Estimates, from a fitted model

For each compound: ML-estimated modulus of rigidity [GPa]; ML-estimated volume per atom V₀ [Å³]
scandium titanium chromium oxide Sc0.0784Ti0.885Cr0.0336O0.0018: 45.5 17.74
Yb5Ga3: 20.7 27.4
V6Cu4Si3Ag2O26: 38.1 12.04
H0.4Re0.6: 140 9.89
nickel aluminum oxide Ni1.19Al1.81O4: 86 9.37
CMo: 238 10.25
Ta-Nb-V compound TaNbV: 48.9 16.82
V2BS: 127 11.49